Estimated by a model fitted to DFT

{"formula": "P4/mmm MnPt(001) on R-3m TlErS2(0001)", "xc": "surrogate r2SCAN+rVV10", "remark": "this method failed a lab check: work of separation", "work of separation [J/m^2]": 0.94}
{"formula": "Ga(010) on SnO2(100) (rutile structure)", "xc": "surrogate r2SCAN+rVV10", "remark": "this method failed a lab check: a work of adhesion's change between two substrates", "work of separation [J/m^2]": 1.69}
{"formula": "P-6m2 LiPd(10-11) on top of Pm-3m TiRe(110)", "xc": "surrogate r2SCAN+rVV10", "work of separation [J/m^2]": 3.32}
{"formula": "I4/mcm Zr2Ni(110) on top of P63/mmc C(0001)", "xc": "surrogate r2SCAN+rVV10", "work of separation [J/m^2]": 1.45}